Crystal  Space group  Method  Remark  Lower limit of lattice thermal conductivity [W/mK]
LaTmAl2Fe2Ge4  P-4m2  ML-DFT-r2SCAN  probably metallic, and in good metals electrons carry most of the heat  0.823